Formula & Symmetry & Method & Crystal binding energy relative to isolated atoms [eV atom⁻¹] \\
\hline
Sc$_{4}$BiSbTe$_{2}$ & P2/m, monoclinic & ML-r2SCAN+rVV10 & 4.59 \\
Al2Ni5Ag3Ge3B2 & P4mm & ML-DFT-r2SCAN & 4.34 \\
CaLa$_{13}$Ge$_{3}$Bi$_{3}$N$_{4}$ & R3m, rhombohedral & ML-r2SCAN+rVV10 & 5.15 \\
K4Na2Pb3Cl18 & Fm-3m & ML-DFT-r2SCAN & 2.81 \\
Mg$_{4}$Mn$_{2}$Al$_{2}$Te$_{9}$ & P2$_{1}$/m, monoclinic & ML-r2SCAN+rVV10 & 3.35 \\
Ba$_{4}$Sb$_{2}$Se & I-42d, tetragonal & ML-r2SCAN+rVV10 & 4.09 \\
Ge$_{2}$Rh & Pnma, orthorhombic & ML-DFT-r2SCAN & 4.71 \\
Ba2CaAg3Pt6 & I4mm & ML-DFT-r2SCAN & 4.61 \\